ML-r2SCAN+rVV10 predicts that YAgW2O8 in P-1 has a shear modulus G of 42.5 GPa.
ML-r2SCAN+rVV10 gives the R-3m Bi2Te3 (0001)/F-43m InSb (110) interface (remark: this method failed a lab check) an ideal work of separation of 0.25 J m⁻².
ML-r2SCAN+rVV10 gives RbInSe2 in P-4c2 an enthalpy of formation of -1.09 eV per atom.
ML-DFT (r2SCAN) gives the Ni2FeGe (110) surface in P4/mmm a surface energy σ of 1.96 J m⁻².
ML-r2SCAN+rVV10 with HSE06 band edges predicts that R-3m RbTmS2 (0001) deposited on I-42d AgGaS2 (101) (remark: 4f levels left out) has a valence band offset of RbTmS2 with respect to AgGaS2 of 1.87 eV.
ML-DFT (r2SCAN) predicts that MnIrPd3 in P21/m has a predicted band gap of 0.00 eV.
ML-DFT (r2SCAN) gives a neutral sulfur vacancy in Cd3GaBi2Sb3S3 in Pmm2 (S-rich limit) an E_form of 2.55 eV.
ML-DFT (r2SCAN) gives CaRh2SeS3O12 in P2/m an εs of 8.0.